Estimates, from a fitted model

# ML-estimated C44 [GPa]
Nb$_2$CdPb$_3$O$_9$ is 48
Li2CoPd2 is 35
Mo(WO$_4$)$_2$ is 43
CaFe$_2$PtO$_6$ is 67
S$_{0.85}$O$_{0.15}$ is 6.4
AlV$_{0.6}$P$_{0.4}$O$_4$ is 33
ordered K$_{0.5}$Cs$_{0.5}$Cl is 5.3
Ba0.95Sr0.05BrF [P4/nmm] is 21
NiIF is 8.0
SnTe2 is 17
LuBr$_3$ is 6.6
Ho$_5$Ir$_3$ is 36
Zr$_5$AlNi$_4$ is 51
Cs2Cd2PtI4Cl6 is 6.2
Zn$_{0.98}$Mg$_{0.009}$Cu$_{0.001}$Na$_{0.01}$CO$_3$ [R-3c] is 44
H1.9Si0.1 is 0.64
Sr0.9Pr0.1 [Fm-3m] is 10
CsGa$_3$Br$_{10}$ is 4.8
TaMn3 is 110
Rb3Br8W2S2I3 is 6.8
ClF is 3.9
C$_{0.96}$B$_{0.04}$ is 160
MnSiPt$_2$ is 73
Ag$_2$AlGeF$_9$ is 18